# Learned estimates of DFT results for known or invented materials (not simulated directly)

In0.0625Ga0.9375Sb/InAs0.4375P0.5625 on Si0.21875Ge0.78125(110) by ML-HSE06+SOC (remark: this method failed a lab check) → valence band offset (In0.0625Ga0.9375Sb relative to InAs0.4375P0.5625) 1.10 eV
interface of HgZnS (Hg fraction 0.3125) with AlAs (substrate: Ge(110)) by ML-HSE06+SOC (remark: this method failed a lab check) → valence band offset (Hg0.3125Zn0.6875S relative to AlAs) -0.72 eV
interface of Zn0.375Mg0.625S0.4375Te0.5625 with InAlAs (In fraction 0.9375) (substrate: InAs(110)) by ML-HSE06+SOC (remark: this method failed a lab check) → valence band offset (Zn0.375Mg0.625S0.4375Te0.5625 relative to In0.9375Al0.0625As) -0.71 eV
interface of InGaAs (In fraction 0.5625) with In0.5Al0.5As0.375P0.625 (substrate: AlAs0.8125P0.1875(001)) by ML-HSE06+SOC (remark: this method failed a lab check) → valence band offset (In0.5625Ga0.4375As relative to In0.5Al0.5As0.375P0.625) 0.68 eV